Output of a DFT surrogate (not simulated directly)

crystal; symmetry; method; shear modulus of elasticity [GPa]
Ni3Co4Si; R-3m, no. 166; ML-r2SCAN; 92
Ti8Sn9Sb6Te12; P-42m; ML-r2SCAN+rVV10; 40
Ni2Mn(PSe4)2; P-1; ML-r2SCAN+U; 13
Y6In2SnO13; R-3c, no. 167; ML-r2SCAN+U; 52
In3Au3As4; I-43d, no. 220; ML-r2SCAN; 17
SbH14C10F11; R3m; ML-r2SCAN+rVV10; 5
Mg4GeTe5; R-3m, no. 166; ML-r2SCAN+rVV10; 33
Ba6Pt3Bi; P21/m, no. 11; ML-r2SCAN+rVV10; 11
CaTaF7; P21/m, no. 11; ML-r2SCAN; 31
CaZnTeSe; R3m, no. 160; ML-r2SCAN; 9
Hf3Ti4P3C2N; P2, no. 3; ML-r2SCAN; 129
Ta6W2Mo; C2/m, no. 12; ML-r2SCAN; 77